Estimates from a network trained on simulations for known or invented materials (not calculations):

With ML-r²SCAN, we obtain for AuCu in contact with InAs(110) an interfacial energy σ of 0.67 J/m2.

Calculations on Hf4CuSi4 on CdSe(0001) with ML-r²SCAN yield an interfacial energy σ of -0.03 J/m2.